ML estimates (not calculations).

| compound | functional | remark | electron barrier [eV] |
|---|---|---|---|
| Co(0001)–antimonene monolayer interface | ML-r²SCAN+rVV10 with HSE06 band edges | this method failed a lab check | 0.79 |
| Y(10-10)–PdS2 monolayer interface | ML-r²SCAN+rVV10 with HSE06 band edges | this method failed a lab check | 1.24 |
| monolayer PtTe2 on In(101) | ML-r²SCAN+rVV10 with HSE06 band edges | this method failed a lab check | 0.60 |
| monolayer Sb2Te3 on As(01-12) | ML-r²SCAN+rVV10 with HSE06 band edges | this method failed a lab check | -0.04 |
| monolayer SnS on Td-MoTe2 | ML-r²SCAN+rVV10 with HSE06 band edges | this method failed a lab check | 1.62 |
| Td-MoTe2–WSe2 monolayer interface | ML-r²SCAN+rVV10 with HSE06 band edges | this method failed a lab check | 1.21 |
| Sn(101)–PtS2 monolayer interface | ML-r²SCAN+rVV10 with HSE06 band edges | this method failed a lab check | 0.78 |
| ZrSiSe–WS2 monolayer interface | ML-r²SCAN+rVV10 with HSE06 band edges | this method failed a lab check | 1.16 |
| ZrTe2–PdS2 monolayer interface | ML-r²SCAN+rVV10 with HSE06 band edges | this method failed a lab check | 0.99 |
| TaS2–HfSe2 monolayer interface | ML-r²SCAN+rVV10 with HSE06 band edges | this method failed a lab check | 1.14 |
| Ag(100)–Sb2Te3 monolayer interface | ML-r²SCAN+rVV10 with HSE06 band edges | this method failed a lab check | -0.30 |
| NiTe2–α-In2Se3 monolayer (tetrahedral In down) interface | ML-r²SCAN+rVV10 with HSE06 band edges | this method failed a lab check | 0.60 |
| Pt(110)–InSe monolayer interface | ML-r²SCAN+rVV10 with HSE06 band edges | this method failed a lab check | 0.59 |
| Sn(101)–GeSe monolayer interface | ML-r²SCAN+rVV10 with HSE06 band edges | this method failed a lab check | 0.93 |
| Pd(100)–BiOCl monolayer interface | ML-r²SCAN+rVV10 with HSE06 band edges | this method failed a lab check | 0.01 |
| monolayer α-In2Se3 (octahedral In down) on NiTe2 | ML-r²SCAN+rVV10 with HSE06 band edges | this method failed a lab check | -0.33 |
| monolayer Sb2Te3 on Bi(01-12) | ML-r²SCAN+rVV10 with HSE06 band edges | this method failed a lab check | -0.15 |
| 1T-TaSe2–BiOBr monolayer interface | ML-r²SCAN+rVV10 with HSE06 band edges | this method failed a lab check | 0.17 |
| Tl(0001)–Bi2Se3 monolayer interface | ML-r²SCAN+rVV10 with HSE06 band edges | this method failed a lab check | -0.89 |
| monolayer GeS on Ni(111) | ML-r²SCAN+rVV10 with HSE06 band edges | this method failed a lab check | 0.93 |
| Hf(0001)–MoSSe monolayer (Se side down) interface | ML-r²SCAN+rVV10 with HSE06 band edges | this method failed a lab check | 0.79 |
| Mg(0001)–WS2 monolayer interface | ML-r²SCAN+rVV10 with HSE06 band edges | this method failed a lab check | 0.45 |
| As(0001)–WSi2N4 monolayer interface | ML-r²SCAN+rVV10 with HSE06 band edges | this method failed a lab check | 1.50 |
| AuAl2(111)–BiOI monolayer interface | ML-r²SCAN+rVV10 with HSE06 band edges | this method failed a lab check | -0.55 |